Estimates, from a fitted model

Columns: ML-estimated hardness [GPa]; ML-estimated volume per atom [Å^3]
Nb20Zn3Au6 is 6.0 17.4